Machine-learning estimates for materials that may not exist (not simulated directly)

| formula | symmetry | functional | estimated band gap [eV] |
|---|---|---|---|
| Sb3NSe3 | #176 | ML-HSE06 hybrid DFT | 0.6 |
| Tl2CaNb4S8 | #13 | ML-HSE06 hybrid DFT | 0.4 |
| SrB2Sb2Se2O11 | P-1 | ML-HSE06 hybrid DFT | 4.8 |
| Tl2TaF7 | #15 | ML-HSE06 hybrid DFT | 5.6 |